Surrogate-model predictions for known or invented materials.

Calculations on a-(La2O3)0.429(HfO2)0.343(TiO2)0.229 with ML-r2SCAN+rVV10 (remark: a learned potential made the glass) yield a mass density (ρ) of 6.67 g/cc.
Calculations on a-(La2O3)0.667(TiO2)0.25(HfO2)0.083 with ML-r2SCAN+rVV10 (remark: a learned potential made the glass) yield a mass density (ρ) of 6.15 g/cc.